1. ZnY2GeSb2Se8 (space group P6_3/m), absolute temperature 300 K: ML-r2SCAN+rVV10 phonon thermal diffusivity 0.5 mm²/s